1. Ba4ScS3 (Pm-3m): ML-r²SCAN+rVV10 volume 34 Å³ per atom